Properties predicted by machine learning for real and hypothetical materials (not first-principles results):

ML-r2SCAN run on monoclinic SnMgSiO₅ [C2/c, monoclinic], (112̄) face finished: predicted surface bandgap Eg = 2.37 eV
ML-r2SCAN+rVV10 run on LiIn2PS2 [I-4m2], (100) surface finished: predicted surface bandgap Eg = 1.33 eV